formula, symmetry, functional, predicted electronic band gap [eV]
SrNi3Cu9, #12, ML-DFT-r2SCAN, 0.00
HfGe8Te7OsS2, #2, ML-r²SCAN+rVV10, 0.49
ScCdSn, #65, ML-r²SCAN+rVV10, 0.00
SrGdPt2, #65, ML-DFT-r2SCAN, 0.00
Hf2TiW2C4, #71, ML-DFT-r2SCAN, 0.00
Bi2NbO4Cl3, #11, ML-r²SCAN+rVV10, 2.57
Zr3Zn4Al2, #12, ML-DFT-r2SCAN, 0.00
Lu2Ta3N4, #194, ML-DFT-r2SCAN, 0.00